| Compound | Functional | Barrier height Φ_Bn [eV] |
|---|---|---|
| TiO2(100) (rutile structure)–Cu3Au(111) interface | ML-r2SCAN+rVV10 with HSE06 band edges | 0.29 |
| TiAl(101) on BN(110) (zinc blende structure) | ML-r2SCAN+rVV10 with HSE06 band edges | 3.12 |
| K(110) on ScPO4(100) (zircon structure) | ML-r2SCAN+rVV10 with HSE06 band edges | 0.99 |
| Li2O(110) (antifluorite structure)–Sb(0001) interface | ML-r2SCAN+rVV10 with HSE06 band edges | 4.51 |
| MgAl2O4(001) (spinel structure)–Ni(111) interface | ML-r2SCAN+rVV10 with HSE06 band edges | 3.33 |
| BaF2(111) (fluorite structure)–V(110) interface | ML-r2SCAN+rVV10 with HSE06 band edges | 2.14 |
| SiO2(110) (rutile structure)–Cu(111) interface | ML-r2SCAN+rVV10 with HSE06 band edges | 3.35 |
| Cu2O(111) (cuprite structure)–Bi(0001) interface | ML-r2SCAN+rVV10 with HSE06 band edges | 0.93 |
| CaZrO3(001) (orthorhombic perovskite structure)–Ag(111) interface | ML-r2SCAN+rVV10 with HSE06 band edges | 2.10 |
| InTaO4(010) (wolframite structure)–RuAl(110) interface | ML-r2SCAN+rVV10 with HSE06 band edges | 1.58 |
| Ir(111) on Sc2Si2O7(110) (thortveitite structure) | ML-r2SCAN+rVV10 with HSE06 band edges | 2.47 |
| Sn(100) on ZrO2(−111) (baddeleyite structure) | ML-r2SCAN+rVV10 with HSE06 band edges | 1.33 |
| La2SiO5(100) (X1 oxyorthosilicate structure)–Cr(110) interface | ML-r2SCAN+rVV10 with HSE06 band edges | 2.02 |
| Y2Si2O7(110) (thortveitite structure)–CuAu(101) interface | ML-r2SCAN+rVV10 with HSE06 band edges | 2.89 |
| BaO-ended BaTiO3(001) (cubic perovskite structure)–Pt(111) interface | ML-r2SCAN+rVV10 with HSE06 band edges | 2.60 |
| Sc2O3(110) (bixbyite structure)–Re(0001) interface | ML-r2SCAN+rVV10 with HSE06 band edges | 2.08 |